crystal & theory & remark & result \\
\hline
amorphous Ge28As18Si10Se26S18 & ML-hybrid DFT (HSE06) & a learned potential made the glass & estimated E$_{gap}$ (excl. tail states) 2.01 eV \\
Ga$_{24}$Sb$_5$Se$_{19}$S$_{52}$ glass & ML-hybrid DFT (HSE06) & a learned potential made the glass & estimated E$_{gap}$ (excl. tail states) 1.99 eV \\
amorphous Se76Mg24 oxynitride with 30% N & ML-hybrid DFT (HSE06) & a learned potential made the glass & estimated gap with tail states 3.41 eV \\
(La$_2$O$_3$)$_{0.598}$(Al$_2$O$_3$)$_{0.187}$(SiO$_2$)$_{0.214}$ glass & ML-DFT (r2SCAN) & a learned potential made the glass & estimated gap with tail states 4.11 eV \\
amorphous As58Sc20Y14Ti8 oxide & ML-DFT (r2SCAN) & a learned potential made the glass & estimated gap with tail states 3.43 eV \\
amorphous As25Se19S56 & ML-hybrid DFT (HSE06) & a learned potential made the glass & estimated E$_{gap}$ (excl. tail states) 2.61 eV \\
(SiO$_2$)$_{0.582}$(Y$_2$O$_3$)$_{0.212}$(MgO)$_{0.206}$ glass & ML-DFT (r2SCAN) & a learned potential made the glass & estimated gap with tail states 4.58 eV \\
amorphous Si83Mg9Ti8 oxide & ML-hybrid DFT (HSE06) & a learned potential made the glass & estimated gap with tail states 4.65 eV \\
amorphous Si96Al4 oxynitride with 36% N & ML-DFT (r2SCAN) & a learned potential made the glass & estimated gap with tail states 3.73 eV \\
Sb$_{25}$Te$_{63}$Se$_{12}$ glass & ML-hybrid DFT (HSE06) & a learned potential made the glass & estimated E$_{gap}$ (excl. tail states) 1.16 eV \\
Si$_{20}$Te$_{32}$Se$_{48}$ glass & ML-hybrid DFT (HSE06) & a learned potential made the glass & estimated E$_{gap}$ (excl. tail states) 1.96 eV \\
amorphous Si40Ta38Al22 oxide & ML-hybrid DFT (HSE06) & a learned potential made the glass & estimated gap with tail states 4.90 eV \\
(Al$_2$O$_3$)$_{0.608}$(SiO$_2$)$_{0.333}$(La$_2$O$_3$)$_{0.058}$ glass & ML-hybrid DFT (HSE06) & a learned potential made the glass & estimated gap with tail states 5.45 eV \\
amorphous As93Mg7 oxynitride with 27% N & ML-hybrid DFT (HSE06) & a learned potential made the glass & estimated gap with tail states 3.32 eV \\
amorphous As78Mg22 oxynitride with 38% N & ML-hybrid DFT (HSE06) & a learned potential made the glass & estimated gap with tail states 3.34 eV \\
amorphous Al62Ge38 oxynitride with 36% N & ML-DFT (r2SCAN) & a learned potential made the glass & estimated gap with tail states 2.87 eV \\
(MgO)$_{0.442}$(TiO$_2$)$_{0.232}$(SiO$_2$)$_{0.221}$(Ta$_2$O$_5$)$_{0.105}$ glass & ML-DFT (r2SCAN) & a learned potential made the glass & estimated gap with tail states 3.37 eV \\
(SiO$_2$)$_{0.773}$(La$_2$O$_3$)$_{0.117}$(Al$_2$O$_3$)$_{0.11}$ glass & ML-hybrid DFT (HSE06) & a learned potential made the glass & estimated gap with tail states 5.72 eV \\
Ga$_{10}$Ge$_{13}$Te$_{40}$S$_{37}$ glass & ML-r2SCAN+D3 & a learned potential made the glass & estimated E$_{gap}$ (excl. tail states) 1.19 eV \\
(Al$_2$O$_3$)$_{0.55}$(SiO$_2$)$_{0.372}$(TiO$_2$)$_{0.078}$ glass & ML-DFT (r2SCAN) & a learned potential made the glass & estimated gap with tail states 3.29 eV \\
Ge$_{15}$Si$_{35}$S$_{50}$ glass & ML-r2SCAN+D3 & a learned potential made the glass & estimated E$_{gap}$ (excl. tail states) 2.03 eV \\
amorphous Ge28Te9Si7Se33S23 & ML-r2SCAN+D3 & a learned potential made the glass & estimated E$_{gap}$ (excl. tail states) 1.64 eV \\
amorphous Ge32As13Si15Te40 & ML-hybrid DFT (HSE06) & a learned potential made the glass & estimated E$_{gap}$ (excl. tail states) 1.40 eV \\
Al$_9$As$_{21}$Te$_{18}$S$_{52}$ glass & ML-hybrid DFT (HSE06) & a learned potential made the glass & estimated E$_{gap}$ (excl. tail states) 1.91 eV \\